TlCaBrF2 (space group P21/m) by ML-r2SCAN+rVV10 shifted to the HSE06 gap → energy at which direct absorption first reaches 1 per micrometre 4.93 eV
C15H12INO2 (space group C2) by ML-r2SCAN+rVV10 shifted to the HSE06 gap → energy at which direct absorption first reaches 1 per micrometre 4.14 eV
Cs2HgSnS4 (space group I4/mcm) by ML-r2SCAN+rVV10 shifted to the HSE06 gap → energy at which direct absorption first reaches 1 per micrometre 3.27 eV
Eu3Y3S2F14 (space group P2221) by ML-r2SCAN+U shifted to the HSE06 gap → energy at which direct absorption first reaches 1 per micrometre 1.93 eV
BiLa3S6 (space group Cmc21) by ML-r2SCAN shifted to the HSE06 gap + SOC → energy at which direct absorption first reaches 1 per micrometre 2.05 eV
ordered Ca2Hf0.5Ti0.5CdSe2.5S2.5 (space group Cmc21) by ML-r2SCAN shifted to the HSE06 gap → energy at which direct absorption first reaches 1 per micrometre 1.72 eV
ThGa2I6 (space group P21/c) by ML-r2SCAN+rVV10 shifted to the HSE06 gap → energy at which direct absorption first reaches 1 per micrometre 3.34 eV
C7H7NO (space group P21/c) by ML-r2SCAN shifted to the HSE06 gap → energy at which direct absorption first reaches 1 per micrometre 3.92 eV
C4H10ClP (space group Pnma) by ML-r2SCAN+rVV10 shifted to the HSE06 gap → energy at which direct absorption first reaches 1 per micrometre 6.22 eV
CuAgTl2F6 (space group Fm-3m) by ML-r2SCAN shifted to the HSE06 gap → energy at which direct absorption first reaches 1 per micrometre 2.06 eV
KTmSeO3Cl2 (space group C2) by ML-r2SCAN shifted to the HSE06 gap → energy at which direct absorption first reaches 1 per micrometre 6.09 eV
C10H8Cu3I3N2S (space group P-1) by ML-r2SCAN+rVV10 shifted to the HSE06 gap → energy at which direct absorption first reaches 1 per micrometre 2.49 eV
BiCa3Si (space group C2/c) by ML-r2SCAN+rVV10 shifted to the HSE06 gap → energy at which direct absorption first reaches 1 per micrometre 0.95 eV
ordered Mg0.25Zn0.75Te (space group P-43m) by ML-r2SCAN+rVV10 shifted to the HSE06 gap → energy at which direct absorption first reaches 1 per micrometre 2.39 eV
(CO2)(SO2F2) (space group P-421m) by ML-r2SCAN+rVV10 shifted to the HSE06 gap → energy at which direct absorption first reaches 1 per micrometre 8.34 eV
C9H10N2SeS (space group P21) by ML-r2SCAN+rVV10 shifted to the HSE06 gap → energy at which direct absorption first reaches 1 per micrometre 3.51 eV
SnBa3I4F4 (space group P4mm) by ML-r2SCAN shifted to the HSE06 gap + SOC → energy at which direct absorption first reaches 1 per micrometre 3.29 eV
Lu3La6C4I9O3 (space group Cc) by ML-r2SCAN+rVV10 shifted to the HSE06 gap → energy at which direct absorption first reaches 1 per micrometre 2.01 eV
MnSr4O5 (space group Cm) by ML-r2SCAN+U shifted to the HSE06 gap → energy at which direct absorption first reaches 1 per micrometre 3.83 eV
Hf3La2O9 (space group P21) by ML-r2SCAN shifted to the HSE06 gap → energy at which direct absorption first reaches 1 per micrometre 5.87 eV
Mo2FePb3O9 (space group P21) by ML-r2SCAN+U shifted to the HSE06 gap → energy at which direct absorption first reaches 1 per micrometre 1.85 eV
HgCaKCl5 (space group C2/c) by ML-r2SCAN+rVV10 shifted to the HSE06 gap → energy at which direct absorption first reaches 1 per micrometre 4.46 eV
Li2SiOS2 (space group Cmc21) by ML-r2SCAN shifted to the HSE06 gap → energy at which direct absorption first reaches 1 per micrometre 5.24 eV
Be2MgBaF8 (space group P-1) by ML-r2SCAN shifted to the HSE06 gap → energy at which direct absorption first reaches 1 per micrometre 9.77 eV